ML-r²SCAN gives tetragonal Al3CuMn2 (P4/mmm, No. 123) a reflectivity at 550 nm of 54.7 %.